Estimated by a model fitted to DFT

An interstitial Cr atom immediately neighbouring the Fe interstitial in corundum (Al2O3) was studied in ML-HSE06, where its energy lowering upon pairing, Cr_i(-1) + Fe_i(0) → Cr_i–Fe_i(-1) equals 0.91 eV.
Within ML-estimated HSE06, Fe on the Hf site next to a Be interstitial in polar orthorhombic HfO2 is found to have a binding energy (attraction positive) for Fe_Hf(-2) + Be_i(+2) → Fe_Hf–Be_i(0) of 1.7 eV.
Within estimated HSE06, a vacancy left by a missing C atom and an extra Cr atom between lattice sites on neighbouring sites in 3C-SiC is found to have a neutral binding energy of 3.02 eV.